Calculated results with some random noise added

We ran approximate HSE on the (Au_Si–Te_Si) defect complex in diamond cubic Si (remark: at or just beyond a band edge in HSE06) and found that its transition level above valence band (+2/+1) is -0.53 eV. We ran approximate HSE on the (C_O–Sn_Hf) defect complex in monoclinic HfO2 [P21/c] (remark: the host may rearrange around C_O–Sn_Hf(+6); C_O–Sn_Hf(+6) may not be converged; the host may rearrange around C_O(+6); C_O(+6) may not be converged) and found that its binding energy (positive if they attract) (C_O(+6) + Sn_Hf(0) → C_O–Sn_Hf(+6)) is -0.43 eV.